Surrogate-model predictions

compound & method & remark & work of separation W_sep [J/m²] \\
\hline
rhombohedral Ti₈C₅(0001) covered by cubic Ba₃SnO(110) & estimated r2SCAN+rVV10 & - & 1.1 \\
monoclinic Ag₂SiS₃(001) covered by fcc Cu(100) & estimated r2SCAN+rVV10 & this method failed a lab check: work of separation & 1.3 \\
fcc Ag(111) covered by orthorhombic YGe(001) & estimated r2SCAN+rVV10 & - & 1.6 \\
fluorite-type NiSi₂(110) covered by cubic ZrMo₂(110) & estimated r2SCAN+rVV10 & - & 4 \\
tetragonal CoSn₂(110) covered by cubic ZrMo₂(111) & estimated r2SCAN+rVV10 & - & 4.3 \\
Cmce CoGe2(110) on I-42d ZnSiAs2(101) & estimated r2SCAN+rVV10 & this method failed a lab check: work of separation & 1.5 \\
orthorhombic Fe₃Al₂Si₄(010) covered by hexagonal Ti(10-11) & estimated r2SCAN+rVV10 & - & 4.1 \\
tetragonal CoPt(001) covered by bcc W(111) & estimated r2SCAN+rVV10 & - & 5.2 \\
cubic SrCl₂(110) covered by hexagonal Re(10-11) & estimated r2SCAN+rVV10 & this method failed a lab check: work of separation & 0.8 \\
tetragonal Nb₃B₂(110) covered by tetragonal WSi₂(110) & estimated r2SCAN+rVV10 & - & 4.6 \\
rhombohedral RbErS₂(10-14) covered by NiAs-type RhTe(10-10) & estimated r2SCAN+rVV10 & this method failed a lab check: work of separation & 0.4 \\
antifluorite Mg₂Si(110) covered by bcc W(110) & estimated r2SCAN+rVV10 & this method failed a lab check: work of separation & 3.4 \\
GaSe(0001) (P6₃/mmc) covered by orthorhombic PdGe(111) & estimated r2SCAN+rVV10 & this method failed a lab check: work of separation & 0.7 \\
trigonal Pd₃P₂S₈(0001) covered by fcc Ni(100) & estimated r2SCAN+rVV10 & this method failed a lab check: work of separation & 1.2 \\
Fm-3m Pt(100) on P42/mnm Ti2N(111) & estimated r2SCAN+rVV10 & - & 5.9 \\
rhombohedral CrI₃(0001) covered by hexagonal Pm(0001) & estimated r2SCAN+rVV10 & this method failed a lab check: work of separation & 1.5 \\
orthorhombic CsS(010) covered by cubic YPt₃(111) & estimated r2SCAN+rVV10 & this method failed a lab check: work of separation & 1.3 \\
cubic SrF₂(111) covered by monoclinic TaAs₂(20-1) & estimated r2SCAN+rVV10 & this method failed a lab check: work of separation & 0.4 \\
cubic BaO(100) covered by cubic V₃Sb(110) & estimated r2SCAN+rVV10 & this method failed a lab check: work of separation & 1.9 \\
P4mm BaTiO3(110) on P21/c Ca3WO6(010) & estimated r2SCAN+rVV10 & - & 2.5 \\
C15 YNi₂(110) covered by CsCl-type TmTl(110) & estimated r2SCAN+rVV10 & - & 3 \\
rhombohedral Ca₂PI(10-14) covered by cubic Nb₃Sn(110) & estimated r2SCAN+rVV10 & this method failed a lab check: work of separation & 1.5 \\
Pnma MoGe2(001) on I4/mcm V5Si3(110) & estimated r2SCAN+rVV10 & - & 4.2 \\
I-4 ZnIn2Te4(100) on P-4m2 InGaSb2(001) [zincblende (100)] & estimated r2SCAN+rVV10 & - & 0.8 \\
fcc Al(100) covered by CsCl-type ThTe(100) & estimated r2SCAN+rVV10 & - & 3.1 \\
LaInO₃(010) with a Ta(110) overlayer & estimated r2SCAN+rVV10 & this method failed a lab check: a work of adhesion's change between two substrates & 3.6 \\
monoclinic HfS₃(001) covered by orthorhombic SrCO₃(001) & estimated r2SCAN+rVV10 & - & 0.3 \\
YTaO₄(010) with a Sr(001) overlayer & estimated r2SCAN+rVV10 & this method failed a lab check: a work of adhesion's change between two substrates & 0.9 \\
wurtz-stannite Cu₂HgSiS₄(010) covered by orthorhombic Ba₂ZnAs₂(110) & estimated r2SCAN+rVV10 & - & 0.7 \\
I4/mmm OsAl2(101) on P63/mmc MoS2(0001) & estimated r2SCAN+rVV10 & - & 0.9 \\
Fm-3m InTe(100) on P4/nmm LaOF(100) & estimated r2SCAN+rVV10 & this method failed a lab check: work of separation & 0.5 \\
Fd-3m LuRh2(110) on R-3m B6P(10-11) & estimated r2SCAN+rVV10 & this method failed a lab check: work of separation & 4.6 \\